Machine-learning estimates, not calculations

Q: What does estimated r2SCAN+rVV10 give for Ba₂OTe(001) grown on Rb₂CaH₄(001)?
A: The ideal work of separation is 0.2 J m⁻².